Surrogate-model predictions

{"compound": "monoclinic LaNbO4 (110)/tetragonal Ca2ZnN2 (110) junction", "method": "ML-predicted r²SCAN+rVV10", "work of separation [J/m²]": 1.01}
{"compound": "cubic YSb (100)/orthorhombic ZrGe2 (010) junction", "method": "ML-predicted r²SCAN+rVV10", "work of separation [J/m²]": 1.55}
{"compound": "Fm-3m Ir(110) on P-3m1 CaMg2As2(0001)", "method": "ML-predicted r²SCAN+rVV10", "remark": "this method failed a lab check: work of separation", "work of separation [J/m²]": 2.91}
{"compound": "Im-3m Fe(111) on I4/mcm CoSn2(110)", "method": "ML-predicted r²SCAN+rVV10", "work of separation [J/m²]": 3.08}
{"compound": "P63/mmc Hf(10-10) on Pmn21 Cu2CdSiS4(010)", "method": "ML-predicted r²SCAN+rVV10", "remark": "this method failed a lab check: work of separation", "work of separation [J/m²]": 2.12}
{"compound": "W (100) (Im-3m)/trigonal Ta2C (01-11) junction", "method": "ML-predicted r²SCAN+rVV10", "work of separation [J/m²]": 5.49}
{"compound": "cubic ScNiBi (110)/orthorhombic Rb2PtS2 (001) junction", "method": "ML-predicted r²SCAN+rVV10", "work of separation [J/m²]": 0.36}
{"compound": "R-3m Sb(0001) on I4/mmm Ba4As2O(110)", "method": "ML-predicted r²SCAN+rVV10", "remark": "this method failed a lab check: work of separation", "work of separation [J/m²]": 0.38}
{"compound": "Cmcm ZrSi2(001) on P4/mmm Ba2Nb5O9(001)", "method": "ML-predicted r²SCAN+rVV10", "work of separation [J/m²]": 1.29}
{"compound": "tetragonal MnPt (110)/orthorhombic Sr2Nb2O7 (010) junction", "method": "ML-predicted r²SCAN+rVV10", "remark": "this method failed a lab check: work of separation", "work of separation [J/m²]": 1.09}
{"compound": "cubic PdGa (100)/orthorhombic NiSi (011) junction", "method": "ML-predicted r²SCAN+rVV10", "work of separation [J/m²]": 2.59}
{"compound": "rhombohedral PtCoO2 (01-12)/orthorhombic Pt2Ge3 (201) junction", "method": "ML-predicted r²SCAN+rVV10", "work of separation [J/m²]": 1.99}
{"compound": "cubic V (110)/cubic Bi12SiO20 (110) junction", "method": "ML-predicted r²SCAN+rVV10", "remark": "this method failed a lab check: work of separation", "work of separation [J/m²]": 3.89}
{"compound": "cubic YAg (110)/hexagonal Nd (0001) junction", "method": "ML-predicted r²SCAN+rVV10", "work of separation [J/m²]": 1.83}
{"compound": "cubic SrF2 (110)/cubic Lu2Ti2O7 (110) junction", "method": "ML-predicted r²SCAN+rVV10", "work of separation [J/m²]": 0.83}
{"compound": "Im-3m Mo(110) on Cmcm Zr3AlN(021)", "method": "ML-predicted r²SCAN+rVV10", "work of separation [J/m²]": 4.31}
{"compound": "orthorhombic Cr3C (001)/trigonal HfSe2 (0001) junction", "method": "ML-predicted r²SCAN+rVV10", "remark": "this method failed a lab check: work of separation", "work of separation [J/m²]": 1.73}
{"compound": "Im-3m Mo(100) on P63mc CdS(11-20)", "method": "ML-predicted r²SCAN+rVV10", "remark": "this method failed a lab check: work of separation", "work of separation [J/m²]": 2.34}
{"compound": "tetragonal CoSn2 (101)/cubic YH2 (111) junction", "method": "ML-predicted r²SCAN+rVV10", "work of separation [J/m²]": 1.51}
{"compound": "P-6m2 TaN(10-11) on P-62m SrP(10-10)", "method": "ML-predicted r²SCAN+rVV10", "remark": "this method failed a lab check: work of separation", "work of separation [J/m²]": 2.52}
{"compound": "Im-3m Fe(111) on P63/mmc ScTe(10-13)", "method": "ML-predicted r²SCAN+rVV10", "work of separation [J/m²]": 2.79}
{"compound": "P63/m Nb3S4(10-10) on Pm-3m PrMg(111)", "method": "ML-predicted r²SCAN+rVV10", "work of separation [J/m²]": 2}
{"compound": "cubic LaPt2 (111)/rhombohedral ZnGeO3 (0001) junction", "method": "ML-predicted r²SCAN+rVV10", "remark": "this method failed a lab check: work of separation", "work of separation [J/m²]": 2.17}
{"compound": "tetragonal PdHg (101)/cubic Ca (111) junction", "method": "ML-predicted r²SCAN+rVV10", "work of separation [J/m²]": 2.11}